Machine-learning estimates, not calculations

Q: What does ML-predicted HSE06 give for a complex of Ag on the Zr site and a Mg atom occupying a Zr site in monoclinic ZrO2 [P21/c] (remark: shallow levels aren't counted)?
A: The transition level above valence band (-1/-3) is 1.71 eV.